Estimates for ideal, clean interfaces

[ML-predicted r²SCAN+rVV10] IrGe4(0001) (P3121) covered by Sc3InN(110) (Pm-3m): work of separation = 2.68 J/m²
[ML-predicted r²SCAN+rVV10] Si2CN4(100) (Aea2) covered by manganese aluminum (001) (P4/mmm) (remark: this method failed a lab check: work of separation): work of separation = 1.93 J/m²
[ML-predicted r²SCAN+rVV10] P6/mmm YB2(11-20) on Ibam V6Si5(011): work of separation = 3.11 J/m²
[ML-predicted r²SCAN+rVV10] osmium diantimonide (010) (Pnnm) covered by platinum(100) (Fm-3m) (remark: this method failed a lab check: work of separation): work of separation = 3.05 J/m²
[ML-predicted r²SCAN+rVV10] Im-3m W(110) on P4/nmm SrTiN2(001) (remark: this method failed a lab check: work of separation): work of separation = 1.16 J/m²
[ML-predicted r²SCAN+rVV10] Fm-3m CoSi2(110) on P63/mcm Ti5Si3(10-10): work of separation = 4.45 J/m²
[ML-predicted r²SCAN+rVV10] copper dialuminide (110) (I4/mcm) covered by tantalum arsenide (001) (I41md): work of separation = 3.31 J/m²
[ML-predicted r²SCAN+rVV10] Pm-3m LaSn3(110) on Fm-3m Mg2Sn(110) (remark: this method failed a lab check: work of separation): work of separation = 1.3 J/m²
[ML-predicted r²SCAN+rVV10] Li2AgSb(110) (F-43m) covered by Ca3SnO(100) (Pm-3m): work of separation = 0.75 J/m²
[ML-predicted r²SCAN+rVV10] CuAu(101) (P4/mmm) covered by Pt2Ge(10-11) (P-62m): work of separation = 2.53 J/m²
[ML-predicted r²SCAN+rVV10] copper dialuminide (101) (I4/mcm) covered by MgPd(111) (Pm-3m): work of separation = 3.03 J/m²
[ML-predicted r²SCAN+rVV10] MgMoN2(10-10) (P63/mmc) covered by InGa3N4(010) (Cm) [wurtzite (11-20)]: work of separation = 1.5 J/m²
[ML-predicted r²SCAN+rVV10] sodium(100) (Im-3m) covered by PrCd(110) (Pm-3m): work of separation = 0.78 J/m²
[ML-predicted r²SCAN+rVV10] strontium metatantalate (101) (Pnma) covered by tantalum iridium telluride (001) (Pmn21) (remark: this method failed a lab check: work of separation): work of separation = 0.43 J/m²
[ML-predicted r²SCAN+rVV10] copper gallium diselenide (110) (I-42d) covered by YMg(100) (Pm-3m) (remark: this method failed a lab check: work of separation): work of separation = 2.9 J/m²
[ML-predicted r²SCAN+rVV10] vanadium(110)/BaO-terminated barium stannate (001) interface (remark: this method failed a lab check: a work of adhesion's change between two substrates): work of separation = 1.48 J/m²
[ML-predicted r²SCAN+rVV10] KPrO2(10-14) (R-3m) covered by LuRh2(100) (Fd-3m) (remark: this method failed a lab check: work of separation): work of separation = 1.3 J/m²
[ML-predicted r²SCAN+rVV10] Ir(001) on PtSi(111) (MnP structure) (remark: this method has passed no lab check, and failed one on pairs that react): work of separation = 4.23 J/m²
[ML-predicted r²SCAN+rVV10] RuAl(110) on RhSi(001) (FeSi structure) (remark: this method has passed no lab check, and failed one on pairs that react): work of separation = 3.62 J/m²
[ML-predicted r²SCAN+rVV10] Cu3Al(021) (Pmmn) covered by tungsten carbide (10-11) (P-6m2): work of separation = 3.75 J/m²
[ML-predicted r²SCAN+rVV10] Pnma NiSi(001) on P21/m HfTe3(001): work of separation = 1.01 J/m²
[ML-predicted r²SCAN+rVV10] P42/mnm TiO2(100) on Fm-3m LaP(100): work of separation = 0.61 J/m²
[ML-predicted r²SCAN+rVV10] Mo3B2(100) (P4/mbm) covered by HfRu(110) (Pm-3m): work of separation = 4.6 J/m²
[ML-predicted r²SCAN+rVV10] Au(111) on CaWO4(001) (scheelite structure) (remark: this method failed a lab check: a work of adhesion's change between two substrates): work of separation = 0.43 J/m²